MoNa₂S₄ in P6₃/m, hexagonal | ML-r2SCAN+rVV10 | phonon free energy at 200 K 11.5 meV/atom
RhInBa₃O₆ in R3̄c, rhombohedral, 300 K | ML-r2SCAN | lattice component of thermal conductivity (κ_l) 5.4 W/mK